At the ML-r²SCAN level, TlPtSbO6 (P-1) shows a high-frequency dielectric constant ε∞ (r2SCAN) of 6.61.

According to ML-r2SCAN+U, Zr2WO7 (#12) has an optical dielectric constant of 4.49.

At the ML-r2SCAN and r2SCAN+rVV10 level, PbAl2Br8 (#12) shows an optical dielectric constant of 3.33.

According to ML-HSE06, Zn2As2O7 (P-3) has an optical dielectric constant of 3.37.

According to ML-HSE06, Cu2As3O6Br (#11) has an optical dielectric constant of 3.80.

At the ML-r²SCAN level, BaGa2F8 (#9) shows an optical dielectric constant of 2.28.

According to ML-r²SCAN, Na3Sb2MoO7F5 (#2) has an optical dielectric constant of 2.94.

At the ML-r²SCAN level, C3H3AgN2 (#61) shows a high-frequency dielectric constant ε∞ (r2SCAN) of 3.23.

According to ML-r²SCAN, dicalcium aluminate (#46) has an optical dielectric constant of 3.22.

At the ML-HSE06 level, Zn2InPS2 (#44) shows an optical dielectric constant of 6.28.

At the ML-r²SCAN level, KBiTiSnO6 (#160) shows a high-frequency dielectric constant ε∞ (r2SCAN) of 4.69.

According to ML-HSE06, BaBiAsO6 (P312) has an optical dielectric constant of 3.58.